Calculated results with some random noise added

monoclinic hafnia (space group P2$_{1}$/c), complex formed by a substitutional Ta impurity at the Hf site and a substitutional Ba impurity at the Hf site (Ta$_\text{Hf}$–Ba$_\text{Hf}$) by approximate HSE (remark: the host may rearrange around Ba_Hf–Ta_Hf(+1)) => (+/−) level relative to the valence band maximum 1.62 eV
HfZrO4 (space group Pc), C on O's site next to N on O's site, an ordered alloy by approximate HSE (remark: a level of C_O–N_O may be missing) => (+/0) level relative to the valence band maximum 3.45 eV
4H-silicon carbide, complex formed by interstitial C and a substitutional B impurity at the C site (C$_\text{i}$–B$_\text{C}$) by approximate HSE (remark: B_C–C_i(+3) has rearranged away from the named sites; B_C–C_i(+2) has rearranged away from the named sites) => (3+/2+) level relative to the valence band maximum 0.82 eV
m-zirconium dioxide, complex formed by a substitutional Y impurity at the Zr site and a substitutional Ti impurity at the Zr site (Y$_\text{Zr}$–Ti$_\text{Zr}$) by approximate HSE => (0/−) level relative to the valence band maximum 0.8 eV